Property summary for K2RbErBr6: ML-estimated enthalpy of formation from the elements, -2.12 eV/atom.
Property summary for RbCd4Bi5Te12: ML-estimated bandgap, 0.51 electronvolts.